These calculated values have been blurred a little, so none is exact

With approximate HSE06, we obtain for Ca on Hf's site next to N on O's site in monoclinic HfO2 (remark: the host may rearrange around Ca_Hf(0)) a binding energy (positive if they attract) (between neutral defects) of 2.33 eV.
Calculations on As on the N site next to a Fe_Ga substitution in wurtzite GaN (space group P63mc) with approximate HSE06 yield an energy of the +1/0 transition above the valence band top of 1.34 eV.
With approximate HSE06, we obtain for interstitial Mo diffusion in Al2O3 (space group R-3c) (corundum, charge +3, unpaired electrons: 3) (remark: 1 of the search's elastic bands or relaxations gave no result, which could hide a lower path) a hopping barrier for long-range diffusion (along [0 0 1]) of 3.58 eV.
With approximate HSE06, we obtain for a nearest-neighbor pair of interstitial cobalt and gallium replacing a silicon atom in silicon a binding energy at E_F = mid-gap of 0.63 eV.
Calculations on Ge migration by the interstitial mechanism in SiC (space group P63mc) (4H, charge +2) with approximate r2SCAN yield a migration barrier (within the (0 0 1) plane) of 2.33 eV.
Calculations on the 1NN complex of the B-on-C substitution with the P_C substitutional defect in diamond with approximate HSE06 yield a pair binding energy (B_C(-1) + P_C(+1) → B_C–P_C(0)) of 1.18 eV.
With approximate HSE06, we obtain for the nearest-neighbour configuration of Zn occupying one Ga site and substitutional Al on the Ga site in crystalline InGaZnO4, with Ga and Zn ordered in rows a binding energy (positive if they attract) (Al_Ga(0) + Zn_Ga(-1) → Al_Ga–Zn_Ga(-1)) of -0.05 eV.
With approximate HSE06, we obtain for the nearest-neighbour pair of a single N atom replacing O and the N-on-O substitution in monoclinic ZrO2 (remark: N_O–N_O(+6) may not be converged) an association energy for N_O(+2) + N_O(+4) → N_O–N_O(+6) of 1.52 eV.
With approximate HSE06, we obtain for S on N's site next to Zn on Al's site in 2H-AlN a complex binding energy, S_N(+1) + Zn_Al(-1) → S_N–Zn_Al(0) of 1.21 eV.
With approximate r2SCAN, we obtain for interstitial H carrying total charge +1 in Si3N4 (β-phase) a kinetic barrier to long-range diffusion (along [0 0 1]) of 1.27 eV.
Calculations on F substituting for O with As substituting for Si as its nearest neighbour in low quartz (SiO2) with approximate HSE06 yield a binding energy of the 0 complex of 4.2 eV.
With approximate HSE06, we obtain for a C_O substitution paired with a lanthanum atom occupying a hafnium site in HfZrO4 (space group Pc) (an ordered alloy) a transition level above valence band (-1/-3) of 3.48 eV.
Calculations on F on the O site paired with a O vacancy in charge state +3 in β-Ga2O3 with approximate r2SCAN (remark: The guest and the vacancy have formal charges of one sign, so they may repel, and be kept together only by the definition) yield an energy barrier for diffusion (excluding formation) (along [0 1 0]) of 2.08 eV.
With approximate HSE06, we obtain for Au migration by the interstitial mechanism in GaAs (space group F-43m) (zinc-blende, charge +1) a migration barrier (in all three dimensions) of 0.43 eV.
Calculations on the C-on-N substitution with the N monovacancy as its nearest neighbour in bulk hexagonal BN with approximate HSE06 (remark: C_N–v_N(0) has rearranged away from the named sites; C_N–v_N(-1) has rearranged away from the named sites) yield a 0/-1 thermodynamic level below the CBM of 0.66 eV.
With approximate HSE06, we obtain for a nitrogen atom occupying a tellurium site next to an extra, interstitial hydrogen atom in zinc-blende ZnTe a binding energy (positive if they attract) (between neutral defects) of 3.72 eV.